Calculated results with some random noise added

Within approximate HSE06, Si replacing a Hf atom next to substitutional Y on the Hf sublattice in monoclinic HfO2 (remark: the host may rearrange around Si_Hf–Y_Hf(+1)) is found to have a E(+2/+1) − E_VBM of 0.62 eV.